# Output of a DFT surrogate for real and hypothetical materials (not first-principles results)

When melt-quenched amorphous silicon-nitrogen (92 at.% Si and 8 at.% N, mass density 2.257 g cm⁻³) is calculated with ML-r²SCAN+rVV10 (remark: a learned potential made the glass), the formation energy is 0.1 eV/atom. We ran ML-r²SCAN+rVV10 on melt-quenched amorphous aluminum silicon calcium oxynitride (Al₀.₅₇Si₀.₃₅Ca₀.₀₈O₁.₁₈₉N₀.₂₉₇) (remark: a learned potential made the glass) and found that its formation energy is -2.7 eV/atom. We ran ML-r²SCAN+rVV10 on melt-quenched amorphous Si₀.₇₃Te₀.₁₄La₀.₁₃Ox (remark: a learned potential made the glass) and found that its formation energy is -2.8 eV/atom. We ran ML-r²SCAN+rVV10 on amorphous Zr96Al4 oxide (remark: a learned potential made the glass) and found that its formation energy is -3.6 eV/atom. We ran ML-r²SCAN+rVV10 on melt-quenched amorphous hafnium germanium zirconium oxynitride (Hf₀.₇₇Ge₀.₂Zr₀.₀₃O₁.₀₄₂N₀.₆₃₉) (remark: a learned potential made the glass) and found that its formation energy is -2.6 eV/atom. We ran ML-r²SCAN+rVV10 on amorphous W5Te85Se10 (remark: a learned potential made the glass) and found that its formation energy is 0.1 eV/atom. We ran ML-r²SCAN+rVV10 on melt-quenched amorphous Bi₀.₆₂Ge₀.₂₆La₀.₁₂Ox (remark: a learned potential made the glass) and found that its formation energy is -1.7 eV/atom. We ran ML-r²SCAN+rVV10 on melt-quenched amorphous N₀.₅₂Zr₀.₄₈ (mass density 2.465 g cm⁻³) (remark: a learned potential made the glass) and found that its formation energy is -1.8 eV/atom. When melt-quenched amorphous S₀.₄₇Ge₀.₂₈La₀.₂₅ is calculated with ML-r²SCAN+rVV10 (remark: a learned potential made the glass), the formation energy is -1.2 eV/atom. When melt-quenched amorphous Al₀.₅₆Si₀.₄₄ is calculated with ML-r²SCAN+rVV10 (remark: a learned potential made the glass), the formation energy is 0.1 eV/atom. When melt-quenched amorphous silicon tantalum oxynitride (Si₀.₇₇Ta₀.₂₃O₀.₂₂₃N₁.₂₆₂) is calculated with ML-r²SCAN+rVV10 (remark: a learned potential made the glass), the formation energy is -1.4 eV/atom. When melt-quenched amorphous Sn₀.₃₄Zn₀.₂₉Ga₀.₁₉In₀.₁₈Ox is calculated with ML-r²SCAN+rVV10 (remark: a learned potential made the glass), the formation energy is -1.8 eV/atom. When amorphous Sn39Ge30Zn31 oxide is calculated with ML-r²SCAN+rVV10 (remark: a learned potential made the glass), the formation energy is -1.7 eV/atom. We ran ML-r²SCAN+rVV10 on melt-quenched amorphous Zr₀.₆₃Lu₀.₁₉Al₀.₁₈Ox (remark: a learned potential made the glass) and found that its formation energy is -3.6 eV/atom. When melt-quenched amorphous Hf₀.₆₂Al₀.₂₂Zr₀.₁₂Ge₀.₀₄Ox is calculated with ML-r²SCAN+rVV10 (remark: a learned potential made the glass), the formation energy is -3.5 eV/atom. We ran ML-r2SCAN meta-GGA on a-Fe₀.₄₉Ni₀.₃₁Ta₀.₂ (remark: a learned potential made the glass) and found that its formation energy is 0.0 eV/atom.